# Estimates from a network trained on simulations for real and hypothetical materials (not first-principles results)

When cubic copper vanadium telluride (#215) is calculated with ML-DFT-r2SCAN, the vibrational free energy F_vib at T = 200 K is -2.4 meV/atom.

We ran ML-DFT-r2SCAN on LiBe39AgC17N8 (I222) and found that its vibrational free energy F_vib at T = 200 K is 114.9 meV/atom.